Output of a DFT surrogate for known or invented materials (not calculations).

ML-r²SCAN gives Mn$_{7}$HfAs$_{2}$ in I4/mmm a least unscreened plasma energy over polarisations of 1.92 eV.
ML-r²SCAN gives Ag5In2Pb2 in P-1 a least unscreened plasma energy over polarisations of 4.98 eV.
ML-r²SCAN predicts that Zn$_{4}$Co$_{3}$Ga in I4/mmm has a least unscreened plasma energy over polarisations of 3.09 eV.
ML-r²SCAN gives Al$_{2}$Pt$_{2}$Ni$_{2}$MnTi in P$\bar{4}$m2 a least unscreened plasma energy over polarisations of 3.62 eV.
ML-r²SCAN predicts that PdAg6Co5 in Immm has a least unscreened plasma energy over polarisations of 4.80 eV.
ML-r²SCAN gives WOIr$_{6}$ in P4/mmm a least unscreened plasma energy over polarisations of 4.47 eV.
ML-r²SCAN predicts that ZrSc$_{2}$Si$_{3}$Ni$_{6}$ in R$\bar{3}$m has a least unscreened plasma energy over polarisations of 2.82 eV.
ML-r²SCAN predicts that Pt$_{12}$Y$_{3}$Si in P4/mmm has a least unscreened plasma energy over polarisations of 2.74 eV.
ML-r²SCAN gives IrTaV$_{4}$ in P4/mmm a least unscreened plasma energy over polarisations of 3.44 eV.
ML-r²SCAN predicts that SiZn$_{3}$Al in I4mm has a least unscreened plasma energy over polarisations of 5.50 eV.
ML-r²SCAN predicts that Nb$_{3}$B$_{2}$As in P6$_{3}$/mmc has a least unscreened plasma energy over polarisations of 2.73 eV.
ML-r²SCAN gives Pt$_{3}$PdLaCa in Fmmm a least unscreened plasma energy over polarisations of 2.70 eV.
ML-r²SCAN gives Pd2BiSnSe4 in R3m a least unscreened plasma energy over polarisations of 2.99 eV.
ML-r²SCAN gives Rh$_{4}$Pd$_{2}$Zr$_{2}$B in I4/mmm a least unscreened plasma energy over polarisations of 2.92 eV.
ML-r²SCAN gives Au$_{2}$Ge$_{3}$ in Pnma a least unscreened plasma energy over polarisations of 2.87 eV.
ML-r²SCAN predicts that PdFeY$_{2}$C in P$\bar{3}$m1 has a least unscreened plasma energy over polarisations of 2.64 eV.
ML-r²SCAN predicts that Sr2SnScS4 in P2/m has a least unscreened plasma energy over polarisations of 1.67 eV.
ML-r²SCAN gives CaSb2O5 in Cmcm a least unscreened plasma energy over polarisations of 0.31 eV.
ML-r²SCAN predicts that In$_{2}$Ni$_{9}$Ge in P4/mmm has a least unscreened plasma energy over polarisations of 2.88 eV.
ML-r²SCAN predicts that Pd$_{6}$Cu$_{15}$Fe$_{2}$Mn$_{4}$Ti in Cm has a least unscreened plasma energy over polarisations of 2.85 eV.
ML-r²SCAN gives W$_{15}$IrNi$_{2}$ in P4/mmm a least unscreened plasma energy over polarisations of 3.87 eV.
ML-r²SCAN gives Pd$_{2}$AlMnSc$_{2}$ in P4/mmm a least unscreened plasma energy over polarisations of 2.89 eV.
ML-r²SCAN predicts that GaAg$_{3}$Ba$_{2}$ in Cm has a least unscreened plasma energy over polarisations of 1.98 eV.
ML-r²SCAN predicts that Pd$_{3}$Ga$_{2}$Hf in P$\bar{4}$m2 has a least unscreened plasma energy over polarisations of 3.27 eV.